According to ML-HSE06 hybrid DFT, a chromium-for-germanium substitution (CrGe) in Be₂Ge₂SbP₃ in C2 (remark: further charges may be stable) has a trap depth E_c − E_t (0/−1) of 0.60 eV.
At the ML-r2SCAN with HSE06 band edges level, a nitrogen-for-sulfur substitution (NS) in Ru₄SeS₇ in R3̄ (remark: further charges may be stable) shows a trap depth E_c − E_t (0/−1) of 0.81 eV.
At the ML-HSE06 hybrid DFT level, a boron-for-carbon substitution (BC) in Sr₃CN₃ in P4/mmm (remark: further charges may be stable) shows a trap depth E_c − E_t (0/−1) of 0.97 eV.
At the ML-HSE06 hybrid DFT level, a chromium-for-indium substitution (CrIn) in InGa₂N₃ in Cmc2₁ (remark: further charges may be stable) shows a trap depth E_c − E_t (0/−1) of 0.01 eV.
At the ML-r2SCAN with HSE06 band edges level, Sb on Ge's site in Mg2GeS4 in Pnma (remark: further charges may be stable) shows a trap depth E_c − E_t (0/−1) of 1.12 eV.
According to ML-HSE06 hybrid DFT, a tin-for-antimony substitution (SnSb) in Sb₂(SO₄)₃ in P2₁/c (remark: further charges may be stable) has a trap depth E_c − E_t (0/−1) of 3.90 eV.
According to ML-r2SCAN with HSE06 band edges, a copper vacancy (VCu) in NbCuPtSe₃ in P2₁2₁2₁ (remark: further charges may be stable) has a trap depth E_c − E_t (0/−1) of 1.06 eV.
According to ML-DD-RSH-CAM, P on O's site in CaMgGe2O6 in C2/c (remark: further charges may be stable) has a trap depth E_c − E_t (0/−1) of 2.53 eV.
At the ML-DD-RSH-CAM level, a native iodine interstitial (Iᵢ) in Mg₂BrI₃ in R3̄m (remark: further charges may be stable) shows a trap depth E_c − E_t (0/−1) of 3.03 eV.
At the ML-DD-RSH-CAM level, Al on Hf's site in Hf7ZrO16 in P1 (remark: further charges may be stable) shows a trap depth E_c − E_t (0/−1) of 5.16 eV.
According to ML-r2SCAN with HSE06 band edges, a native yttrium interstitial (Yᵢ) in Y₃GaO₆ in Cmc2₁ (remark: further charges may be stable) has a trap depth E_c − E_t (0/−1) of 0.80 eV.
According to ML-HSE06 hybrid DFT, a bismuth-for-sulfur substitution (BiS) in CaS in Fm3̄m (remark: further charges may be stable) has a trap depth E_c − E_t (0/−1) of 1.56 eV.
At the ML-r2SCAN+rVV10 with HSE06 band edges level, Ca on Dy's site in RbDyS2 in R-3m (remark: further charges may be stable; 4f levels left out) shows a trap depth E_c − E_t (0/−1) of 2.79 eV.
At the ML-r2SCAN with HSE06 band edges level, a titanium-for-zirconium substitution (TiZr) in baghdadite (Ca₃ZrSi₂O₉) (remark: further charges may be stable) shows a trap depth E_c − E_t (0/−1) of 1.84 eV.
At the ML-r2SCAN with HSE06 band edges level, a chlorine-for-oxygen substitution (ClO) in MgO₂ in Pa3̄ (remark: further charges may be stable) shows a trap depth E_c − E_t (0/−1) of 3.15 eV.
At the ML-HSE06 hybrid DFT level, Sn on Ge's site in Ge(MoO3)2 in P21/c (remark: further charges may be stable) shows a trap depth E_c − E_t (0/−1) of 0.04 eV.